compound	symmetry	system	method	remark	result
LaSr3Sb3	R-3	magnesium-for-lanthanum substitution (MgLa)	an ML model of the study of a defect (r2SCAN+rVV10, against HSE06's band edges)	further charges may be stable	defect's formation energy in mid-gap, under the growth that favours it 0.9 eV
PbFCl-type barium hydride bromide	-	-	ML-DFT-r2SCAN	without LO-TO splitting	top optical phonon 884 cm-1
USn3N2O11	C222_1	-	ML-r2SCAN+U and HSE06	-	static permittivity 14
MgZn3S4	P-43m	Li on Zn's site	ML-r2SCAN with HSE06 band edges	further charges may be stable	transition level above valence band (0/-1) 0.5 eV
MgSe (magnesium selenide)	Fm-3m	(1 0 0)-oriented surface	ML-r2SCAN+rVV10	-	surface energy 0.5 J/m2
Ba4S3	Pm-3m	-	ML-r2SCAN+rVV10	-	bulk modulus 37 GPa
BaPr2ZnO5	I4/mcm	-	ML-DFT-r2SCAN	-	mean electron mass 0.8 m_e
MgSTe (56.25% Te)/In0.5625Al0.4375As0.4375Sb0.5625 heterojunction, (001) orientation, at the in-plane lattice constant of GaSb	-	-	ML-HSE06 + SOC	this method failed a lab check	hole barrier from the first layer into the second -1.3 eV